Surrogate-model predictions

Task: estimate the ML-predicted r²SCAN+rVV10 result for cubic DyH2(110)/cubic Li(110).
Answer: work of interfacial separation 1.07 J m⁻²

Task: estimate the ML-predicted r²SCAN+rVV10 result for tetragonal BaTe2(100)/orthorhombic Sn2S3(001).
Answer: work of interfacial separation 0.38 J m⁻²

Q: What does ML-predicted r²SCAN+rVV10 give for cubic HgPo(110)/monoclinic Zn2V2O7(110) (remark: this method failed a lab check: work of separation)?
A: The work of interfacial separation is 0.39 J m⁻².

Q: What does ML-predicted r²SCAN+rVV10 give for rhombohedral SnSb2Te4(0001)/monoclinic YNbO4(010)?
A: The work of interfacial separation is 0.27 J m⁻².